Learned estimates of DFT results for possibly hypothetical materials (not calculations):

rhombohedral CaF$_6$Ni (#166) | ML-r2SCAN | hole mass 3.05 m_0
a-Zr$_{0.37}$Al$_{0.31}$Ga$_{0.26}$Ti$_{0.06}$O$_{1.715}$ | ML-r²SCAN+rVV10 (remark: a learned potential made the glass) | formation energy relative to the pure elements -3.11 eV atom⁻¹
CuGaSeTe (I212121), Cu vacancy, in the growth that favours it most | ML-r²SCAN with HSE06 band edges (remark: further charges may be stable) | defect formation energy with E$_F$ halfway between the VBM and CBM -0.30 eV
Fm-3m LiF(100) on P-4m2 AlInAs2(100) [zincblende (110)] | ML-r²SCAN+rVV10 (remark: this method failed a lab check) | work of interfacial separation 0.36 J m-2
rhombohedral indium oxybromide (#166) | ML-r²SCAN+D4 | estimated energy band gap 2.02 eV
a-Ge$_{35}$Se$_{55}$Te$_{10}$ | ML-r²SCAN with HSE06's shift (remark: a learned potential made the glass; this method failed a lab check) | estimated E$_g$ (Tauc) 1.20 eV
AgVSbF6 (P3) | ML-r²SCAN+U+rVV10 | bulk modulus B 34.9 GPa
monoclinic Ag$_5$Ba$_2$Ca$_2$HfS$_{10}$Sc (#12), Mg dopant on a Sc site (MgSc) | ML-HSE06 (remark: further charges may be stable) | trap level E$_t$ − E$_v$ (−1/0) 0.00 eV
Cu alloyed with H (T = 500 K) | ML-r2SCAN | ΔG$_{seg}$ at grain boundaries -0.22 eV
orthorhombic BiNbO$_4$ (#33), O self-interstitial (O$_\text{i}$), Δμ at the growth limit of lowest defect ΔH$_f$ | ML-r²SCAN with HSE06 band edges (remark: further charges may be stable) | defect formation energy with E$_F$ halfway between the VBM and CBM 2.04 eV
trigonal CTiVY(0001) (#164) | ML-BEEF-vdW, on RPBE's structures | E$_{ads}$(H) from BEEF-vdW -1.09 eV
W alloyed with Hg (T = 500 K) | ML-r2SCAN | ΔG$_{seg}$ at grain boundaries -1.79 eV
orthorhombic AlAs$_3$Si(112) (#62), from the bulk band edges | ML-HSE06 | ionization potential 5.11 eV
KMnP3O9 (P1), (102) surface | ML-r²SCAN+U+rVV10 | ionization potential 5.95 eV
C14H16N2OPd (P-1) | ML-r²SCAN+D4 | static dielectric constant κ 3.95
tetragonal GeHgNa$_2$Se$_4$ (#121) | ML-r2SCAN | optical dielectric constant calculated with r2SCAN 6.55
rhombohedral C$_4$ScTa$_3$WZr (#160) | ML-r2SCAN | estimated energy band gap 0.00 eV
orthorhombic AuKS$_4$TiZn (#40) | ML-r2SCAN | formation enthalpy -1.09 eV atom⁻¹
monoclinic BaHgMg$_{11}$(11$\bar{2}$) (#12) | ML-r2SCAN | work function 3.49 eV
hexagonal N$_3$TiZr$_2$ (#186) | ML-r2SCAN | formation enthalpy -1.87 eV atom⁻¹
In0.125Al0.875As0.4375P0.5625/In0.1875Al0.1875Ga0.625As on GaAs(110) | ML-HSE06 + SOC (remark: this method failed a lab check) | band offset CBM(In$_{0.1875}$Al$_{0.1875}$Ga$_{0.625}$As) − CBM(In$_{0.125}$Al$_{0.875}$As$_{0.4375}$P$_{0.5625}$) 0.02 eV
triclinic magnesium molybdate(01$\bar{1}$) (#2) | ML-r2SCAN | ionization potential 7.52 eV
monoclinic CaCs$_2$O$_6$Se$_2$ (#14) | ML-r2SCAN | optical dielectric constant calculated with r2SCAN 2.85
Sr0.5Pb0.5SnO3/SrSnO3 on BaZrO3(001) | an ML model of a dielectric-dependent hybrid + SOC (remark: this method failed a lab check) | band offset VBM(Sr$_{0.5}$Pb$_{0.5}$SnO$_3$) − VBM(SrSnO$_3$) 0.89 eV
orthorhombic ordered Ba$_{0.75}$Ca$_{0.25}$(103) (#71) | ML-r2SCAN | work function 2.41 eV
trigonal GdMgO$_4$Sc (#154) | ML-r²SCAN, quasi-harmonic to first order | direction-averaged linear expansion coefficient α$_L$(300 K) computed with the r2SCAN functional 8.5 ppm/K
largely disordered Pd3Pt on amorphous HfO2 with 4.5 O/nm² between them | ML-r2SCAN (remark: a learned potential made the glass) | unrelaxed work of separation 2.05 J m-2
triclinic N$_6$O$_{15}$Sb$_4$Si$_{15}$ (#1) | ML-HSE06 | estimated energy band gap 2.45 eV
Sn$_{0.6}$Nb$_{0.4}$O$_{2.2}$–4H-SiC interface | ML-r²SCAN with hybrid band edges (remark: a learned potential made the glass; this method failed a lab check) | electron barrier height -0.79 eV
Pr2O2Se (I4/mmm) | ML-GW (G0W0 from r²SCAN) (remark: 4f levels left out) | estimated energy band gap 4.01 eV
Ca2Si2MoSeO11 (Pnma), (210) surface, from the bulk band edges | ML-HSE06 | ionization potential 8.12 eV
Na3AuSn2 (Fd-3m) | ML-r2SCAN | rigidity modulus 16.7 GPa